About these data: all values are estimated by a machine-learned model of the named method and are neither calculated nor measured. Some random noise has been added.

Note that the estimated r2SCAN+rVV10 work of separation (relaxed separated slabs minus the joined interface, per unit area, with the impurity on its preferred side) for a film of Ba(110) on MgO(001) with F at 1.17 monolayer coverage at the interface (remark: this method failed a lab check: a work of adhesion's change between two substrates) is about 0.5 J/m^2.
In the case of the Ag(001)/TaSi2(11-21) stack with 9.6 atoms of H per square nanometre between the layers (remark: not checked against measurements), the relaxed separation energy per unit area from estimated r²SCAN is 0.9 J/m^2.
With estimated r²SCAN, the film-substrate work of separation (including relaxation, with the impurity remaining on the surface where it is more stable) for the W(110)/Ta2B(101) interface with F at 1/3 monolayer coverage (remark: not checked against measurements) is about 1.7 J/m^2.
Here the relaxed work of adhesion for an interface holding an amount of H equivalent to 1/3 ML between In(101) and C54-structured TiSi2(010) (remark: not checked against measurements) is given by estimated r²SCAN as 1.0 J/m^2.
Using estimated r2SCAN+rVV10, we find that the work of separation (relaxed separated slabs minus the joined interface, per unit area, with the impurity on its preferred side) for Bi(0001) on GaN(10-10) with N impurities at 9.9e14 cm⁻² between them (remark: this method failed its lab check) is about 0.3 J/m^2.
System: RuAl(110) on LaAlO3(10-14) with B at 0.92 monolayer coverage between them (remark: this method failed a lab check: a work of adhesion's change between two substrates); functional: estimated r2SCAN+rVV10; relaxed work of separation: about 2.2 J/m^2.
The value we adopt for the estimated r²SCAN relaxed film-substrate work of separation of Bi(0001) on MgO(001) with S at an areal density of 13.3 nm^-2 where the two meet (remark: not checked against measurements) is about 0.2 J/m^2.
